Rough figures, taken from calculations and perturbed at random.

If you need the ΔΦBn for sample 3 of germanium contacted by amorphous Ti0.50Ge0.50 with the Ge atom at site 4 of plane 1 (adjacent to 2 Ti and 3 Ge) replaced by S, approximate r2SCAN (VASP, relaxed) gives -0.21 eV.
Property: ΔΦBn; system: the Ga-doped a-Ti0.33(Si,Ge)0.67/Si0.5Ge0.5 contact (sample 3, dopant on Ge site 6 of the film, next to 3 Ti, 1 Ge and 2 Si); approximate r2SCAN (Ansatz, unrelaxed, k points: 2) value: about 0.1 eV.
The table lists the approximate r2SCAN (VASP, relaxed) ΔΦBn for In for Si in plane 1 (site 3, with 4 Ti and 2 Si as neighbours) at a contact of amorphous Ti0.50Si0.50 on Si, sample 7 as -0.03 eV.
Estimated ΔΦBn for the Sb dopant occupying void site 1, surrounded by 3 Ti, 4 Ge and 4 Si atoms, in the film of amorphous-Ti0.50(Si,Ge)0.50-on-Si0.5Ge0.5 contact sample 21 (approximate r2SCAN (VASP, relaxed)): about -0.08 eV.
The short answer is that the approximate r2SCAN (Ansatz, on VASP's structure) ΔΦBn for wide sample 4 of the Si0.5Ge0.5/amorphous Ti0.50(Si,Ge)0.50 interface with P in place of Si at site 1 of layer 4 (surrounded by 2 Ge and 2 Si) is -0.33 eV.
For As for Si in the film (site 8, with 4 Ti and 5 Si as neighbours) at a contact of amorphous Ti0.50Si0.50 on Si, wide sample 4, approximate HSE06+SOC gives the ΔΦBn as about 0.0 eV.
In the case of a substitutional indium impurity at the a-Ti0.50(Si,Ge)0.50-on-Si0.5Ge0.5 contact (sample 9, atomic plane 3, Si site 2, first shell of 2 Ge and 2 Si), the ΔΦBn from approximate HSE06+SOC is 0.66 eV.
For reference, the approximate HSE06 (VASP, unrelaxed) ΔΦBn for the P-for-Si substitution at plane 1, site 1 (4-fold coordinated by Si) in a-Pt0.50Si0.50-on-Si contact sample 1 is about -0.5 eV.
For sample 10 of silicon contacted by amorphous Ti0.50Si0.50 with the Si atom at site 3 of plane 1 (adjacent to 2 Ti and 3 Si) replaced by Sn, the approximate r2SCAN (VASP, relaxed) ΔΦBn is 0.07 eV.
Within approximate r2SCAN (VASP, relaxed), the ΔΦBn for S for Ge in plane 3 (site 5, with 4 Si as neighbours) at a contact of amorphous Ti0.50(Si,Ge)0.50 on Si0.5Ge0.5, wide sample 1 comes to -0.51 eV.
Here the ΔΦBn for the B-for-Si substitution at plane 3, site 1 (4-fold coordinated by Si) in a-Ti0.50Si0.50-on-Si contact sample 19 is given by approximate r2SCAN (Ansatz, unrelaxed) as about 0.53 eV.
